Formula & Theory & Remark & Hole barrier from the first layer into the second [eV] \\
\hline
junction between Si₀.₈₇₅Ge₀.₀₆₂₅Sn₀.₀₆₂₅ and Al₀.₇₅In₀.₂₅P on a (110) GaAs substrate & ML-HSE06 + spin-orbit coupling & this method failed a lab check & 0.85 \\